Task: estimate the ML-r2SCAN result for Hf35Se19S46 glass (remark: a learned potential made the glass).
Answer: low-frequency dielectric constant 18

Q: What does ML-r2SCAN give for amorphous Al50Se32Hf18 oxide (remark: a learned potential made the glass)?
A: The low-frequency dielectric constant is 10.

Q: What does ML-r2SCAN give for amorphous Al43Si32Hf25 oxide (remark: a learned potential made the glass)?
A: The low-frequency dielectric constant is 9.

Q: What does ML-r2SCAN give for Si22S78 glass (remark: a learned potential made the glass)?
A: The low-frequency dielectric constant is 4.5.